Machine-learning estimates, not calculations

compound & symmetry & case & functional & remark & result \\
\hline
monoclinic ZrO2 & P21/c & Hf on Zr's site next to Se on O's site & ML-predicted HSE & shallow levels aren't counted & charge-state transition level (2+/4+) referenced to the VBM 0.91 eV \\
wurtzite AlN & P63mc & Sr on Al's site next to Zr on Al's site & ML-HSE & shallow levels aren't counted & charge-state transition level (2−/−) referenced to the VBM 5.6 eV \\